Task: estimate the ML-r2SCAN meta-GGA result for Zr₃In deposited on SiGe(110).
Answer: specific interfacial energy -0.45 J/m2

Task: estimate the ML-r2SCAN meta-GGA result for LaPd₃ deposited on ZnS(001).
Answer: specific interfacial energy -0.30 J/m2

Q: What does ML-r2SCAN meta-GGA give for Ni₂In deposited on AlGaN₂(101̄0)?
A: The specific interfacial energy is 1.42 J/m2.

Q: What does ML-r2SCAN meta-GGA give for Ru₂Si deposited on Ge(100)?
A: The specific interfacial energy is 0.80 J/m2.

Task: estimate the ML-r2SCAN meta-GGA result for CrB deposited on Ge(110).
Answer: specific interfacial energy 1.95 J/m2

Q: What does ML-r2SCAN meta-GGA give for Sc₅Si₃ deposited on 3C-SiC(110)?
A: The specific interfacial energy is 1.81 J/m2.

Task: estimate the ML-r2SCAN meta-GGA result for α-FeSi2 on Ge(110).
Answer: specific interfacial energy 1.57 J/m2

Q: What does ML-r2SCAN meta-GGA give for BaSi6 on 3C-SiC(110)?
A: The specific interfacial energy is 1.48 J/m2.

Q: What does ML-r2SCAN meta-GGA give for Co₃B deposited on c-BN(001)?
A: The specific interfacial energy is 4.48 J/m2.

Task: estimate the ML-r2SCAN meta-GGA result for HfRh₃ deposited on BeTe(110).
Answer: specific interfacial energy 0.50 J/m2

Task: estimate the ML-r2SCAN meta-GGA result for ZrC on CdSe(10-10).
Answer: specific interfacial energy 0.16 J/m2

Q: What does ML-r2SCAN meta-GGA give for VNi₂ deposited on diamond(111)?
A: The specific interfacial energy is 3.19 J/m2.